ML-DFT (r2SCAN) gives CaGeTe<sub>2</sub> (P4/mmm) a ΔH<sub>f</sub> of -0.9 eV atom⁻¹.
ML-DFT (r2SCAN) predicts that Pd<sub>3</sub>La<sub>2</sub>H<sub>9</sub> (P4/mmm) has a ΔH<sub>f</sub> of -0.5 eV atom⁻¹.
ML-DFT (r2SCAN) predicts that WTiMgO<sub>6</sub> (P-1) has a ΔH<sub>f</sub> of -2.8 eV atom⁻¹.
ML-DFT (r2SCAN) predicts that NdV<sub>2</sub>O<sub>9</sub>Br (P1) has a ΔH<sub>f</sub> of -2.1 eV atom⁻¹.
ML-DFT (r2SCAN) gives Fe<sub>7</sub>Ni<sub>8</sub>HIr<sub>4</sub> (I4/mmm) a ΔH<sub>f</sub> of -0.1 eV atom⁻¹.
ML-DFT (r2SCAN) predicts that In<sub>6</sub>Zn<sub>5</sub>Mg<sub>5</sub> (Cmmm) has a ΔH<sub>f</sub> of 0.0 eV atom⁻¹.
ML-DFT (r2SCAN) predicts that W4MnSi2 (C2) has a ΔH<sub>f</sub> of -0.1 eV atom⁻¹.
ML-DFT (r2SCAN) predicts that BaGeF<sub>6</sub> (barium hexafluorogermanate) (R-3) has a ΔH<sub>f</sub> of -3.4 eV atom⁻¹.
ML-DFT (r2SCAN) gives SrBa<sub>2</sub>B<sub>18</sub> (R-3m) a ΔH<sub>f</sub> of -0.4 eV atom⁻¹.
ML-r²SCAN+rVV10 gives Sc<sub>2</sub>SbP (R-3m) a ΔH<sub>f</sub> of -1.4 eV atom⁻¹.
ML-r²SCAN+rVV10 gives orthorhombic Ru4IrZrO14 (No. 38) a ΔH<sub>f</sub> of -1.4 eV atom⁻¹.
ML-DFT (r2SCAN) predicts that Ni<sub>10</sub>Ga<sub>2</sub>Al<sub>4</sub>Y<sub>29</sub> (Immm) has a ΔH<sub>f</sub> of -0.3 eV atom⁻¹.
ML-hybrid DFT (HSE06) predicts that Zr2ZnBi2O7 (P1) has a ΔH<sub>f</sub> of -2.2 eV atom⁻¹.
ML-DFT (r2SCAN) predicts that Au<sub>4</sub>Rh<sub>3</sub>Pd<sub>8</sub>Sr<sub>8</sub> (I-4) has a ΔH<sub>f</sub> of -0.5 eV atom⁻¹.
ML-DFT (r2SCAN) predicts that TaNi6Fe (P-6m2) has a ΔH<sub>f</sub> of -0.2 eV atom⁻¹.
ML-DFT (r2SCAN) predicts that WLaSbO<sub>6</sub> (Pca2<sub>1</sub>) has a ΔH<sub>f</sub> of -2.5 eV atom⁻¹.